# Properties predicted by machine learning for known or invented materials (not first-principles results)

At the ML-r²SCAN+rVV10 level, monoclinic K2Rb2HgS2 (P21/c) shows an estimated bandgap energy of 2.20 eV.

At the ML-r²SCAN level, tetragonal TmCr2Si2 (I4/mmm) (remark: 4f levels left out) shows an estimated bandgap energy of 0.00 eV.